Estimated by a model fitted to DFT

With ML-predicted r²SCAN+rVV10, we obtain for the Pm$\bar{3}$m ScAl$_{3}$(110)/Fm$\bar{3}$m CsF(100) interface (remark: this method failed a lab check: work of separation) a work of separation of 0.69 J/m².
With ML-predicted r²SCAN+rVV10, we obtain for I4/mcm TiSb2(110) on P63mc MgTe(10-10) (remark: this method failed a lab check: work of separation) a work of separation of 0.66 J/m².
With ML-predicted r²SCAN+rVV10, we obtain for I4/mmm Hf3Te2(001) on Pm-3m NdCd(110) a work of separation of 1.01 J/m².
With ML-predicted r²SCAN+rVV10, we obtain for the Fm$\bar{3}$m Al(100)/Fm$\bar{3}$m NiO(100) interface (remark: this method failed a lab check: work of separation) a work of separation of 1.23 J/m².
Calculations on the P$\bar{3}$m1 ZrTe$_{2}$(0001)/P$\bar{3}$m1 Ta$_{2}$C(10$\bar{1}$0) interface with ML-predicted r²SCAN+rVV10 yield a work of separation of 1.89 J/m².
Calculations on the I4$_{1}$md TaP(103)/Fm$\bar{3}$m ZrC(100) interface with ML-predicted r²SCAN+rVV10 yield a work of separation of 1.87 J/m².
With ML-predicted r²SCAN+rVV10, we obtain for I4/mmm In(110) on Fm-3m Cu(111) a work of separation of 2.03 J/m².
With ML-predicted r²SCAN+rVV10, we obtain for P4/mmm MnAl(201) on Cmcm SrSn(111) a work of separation of 1.51 J/m².
Calculations on the Fd$\bar{3}$m TiW(100) [bcc (100)]/P$\bar{6}$m2 MoP(10$\bar{1}$0) interface with ML-predicted r²SCAN+rVV10 yield a work of separation of 4.81 J/m².
Calculations on the I4/mmm SrGa$_{4}$(112)/P4mm BaTiO$_{3}$(100) interface with ML-predicted r²SCAN+rVV10 (remark: this method failed a lab check: work of separation) yield a work of separation of 1.1 J/m².
With ML-predicted r²SCAN+rVV10, we obtain for the Im$\bar{3}$m Li(100)/P6$_{4}$22 TaSi$_{2}$(10$\bar{1}$0) interface a work of separation of 2.07 J/m².
Calculations on the Fm$\bar{3}$m Ag(111)/Pnma Fe$_{3}$C(010) interface with ML-predicted r²SCAN+rVV10 yield a work of separation of 2.84 J/m².
Calculations on P-3m1 Ag2F(01-11) on Pm-3m YAg(110) with ML-predicted r²SCAN+rVV10 yield a work of separation of 3.11 J/m².
Calculations on the Fd$\bar{3}$m LaPt$_{2}$(111)/Cmcm Pd$_{3}$Te$_{2}$(010) interface with ML-predicted r²SCAN+rVV10 yield a work of separation of 2.63 J/m².
With ML-predicted r²SCAN+rVV10, we obtain for the P6$_{3}$/mcm Sc$_{5}$Ge$_{3}$(0001)/F$\bar{4}$3m ZnSe(100) interface (remark: this method failed a lab check: work of separation) a work of separation of 2.04 J/m².
With ML-predicted r²SCAN+rVV10, we obtain for the Cc Cu$_{2}$GeS$_{3}$(010)/Cmce LaOS(111) interface a work of separation of 0.58 J/m².